Surrogate-model predictions

Q: What does estimated HSE give for the lithium-carbon pair (Liᵢ–C_Si) in 4H-CSi (remark: shallow levels aren't counted)?
A: The (+1/-1) charge transition level above the VBM is 2.7 eV.

Task: estimate the ML-estimated HSE result for the manganese-rhenium pair (Mnᵢ–Re_Hf) in m-HfO₂ (remark: shallow levels aren't counted).
Answer: (-2/-3) charge transition level above the VBM 5.35 eV

Task: estimate the ML-predicted HSE result for Ba on Ga's site next to Zr on Ga's site in β-Ga2O3 in C2/m (remark: shallow levels aren't counted).
Answer: (+2/+1) charge transition level above the VBM 0.65 eV